Surrogate-model predictions for possibly hypothetical materials

When AgNbO3/PbTiO3 on SrHfO3(001) is calculated with an ML model of a dielectric-dependent hybrid+SOC (remark: this method failed a lab check), the conduction band lineup (PbTiO3 measured from AgNbO3) is 0.37 eV. We ran an ML model of a dielectric-dependent hybrid+SOC on a La0.5Bi0.5Al0.5Lu0.5O3/CaSnO3 heterostructure on BaSn0.25Ti0.75O3(001) (remark: this method failed a lab check) and found that its conduction band lineup (CaSnO3 measured from La0.5Bi0.5Al0.5Lu0.5O3) is -0.73 eV.